ML estimates (not calculations):

With ML-r²SCAN, we obtain for the cobalt silicide Co₃Si (space group Pm3̄m) a shear modulus G of 89 GPa.
With ML-r²SCAN, we obtain for a crystalline Ti₃Ir/a-SiO₂ stack (remark: a learned potential made the glass) an unrelaxed W_ad of 3.26 J/m^2.
With ML-r²SCAN+rVV10, we obtain for Sr₂Au₂In intermetallic (space group C2/c) an estimated energy band gap of 0.00 eV.
With ML-r²SCAN, we obtain for YAl₂Sn₁₄Pd₁₅Pb₇ (space group P2/m) a shear modulus G of 27.5 GPa.